Rough figures, taken from calculations and perturbed at random.

Next is the boron interstitial at site 1 (3 Ti and 5 Ge neighbours) in an amorphous Ti0.50Ge0.50 contact layer on germanium (sample 2), where approximate r2SCAN (VASP, unrelaxed, k points: 2) puts the ΔE_seg (bulk reference) at -0.61 eV.
Density functional theory with approximate HSE06 puts the migration barrier for 3D diffusion for silver hopping between interstitial positions in garnet Y3Al5O12 (charge state +1) at about 0.56 eV.
The approximate r2SCAN+rVV10 with HSE06 band edges value of the ΔE_c (top layer relative to the bottom layer) for a vertical PtS2/ZrNBr heterostructure of monolayers is about 0.14 eV.
The approximate r²SCAN value of the energy of segregation to the interface from within Si0.75Ge0.25 for the Si/Si0.75Ge0.25(001) heterojunction with Cl incorporated interstitially at the interface (incorporated dose: 0.83x10^14 at/cm2) (remark: the alloy is an ordered stand-in) is -0.04 eV.
The approximate r2SCAN+rVV10 with HSE06 band edges prediction for the ΔE_c (film relative to the substrate) of the Rb2Se (111)/LaFeO3 (110) heterointerface is 1.20 eV.
Approximate r²SCAN puts the binding energy between a solute atom and a vacancy (positive if favourable) for Ti migration by the vacancy mechanism in Mo (Im-3m, bcc, on Mo's site, paired with a vacancy of Mo) at -0.07 eV.
Next is Fe on Ga's site next to In on Ga's site in wurtzite GaN (P63mc), where approximate r²SCAN puts the pair binding energy ((Fe(Ga)–In(Ga))^0 from Fe(Ga)^0 + In(Ga)^0, energy cost of separating the pair) at 0.18 eV.
Applied to B on Al's site next to Hf on Al's site in wurtzite AlN (P63mc), approximate HSE06 gives the pair binding energy (neutral defects, energy cost of separating the pair) as about 0.77 eV.
For a substitutional aluminum impurity at the zirconium site adjacent to a substitutional yttrium impurity at the zirconium site in m-ZrO2, we find the approximate r²SCAN metastable (2−/−) defect level above the top of the valence band to be 0.13 eV.
The approximate r²SCAN functional places the energy of segregation to the interface from within Si0.25Ge0.75 for the Ge/Si0.25Ge0.75(001) heterojunction with Cu incorporated interstitially at the interface (incorporated dose: 0.79x10^14 at/cm2) (remark: another sort of site lies lower; the alloy is an ordered stand-in) at 0.02 eV.
Method: approximate r²SCAN; property: migration barrier within the (0 0 1) plane; structure: hydrogen hopping between interstitial positions in bulk 2H-MoS2 (charge state -1); value: about 0.1 eV.
